Task: estimate the ML-r2SCAN+rVV10 result for amorphous Mo94Sr6 oxynitride with 6% N (remark: a learned potential made the glass).
Answer: Young's modulus 47.0 GPa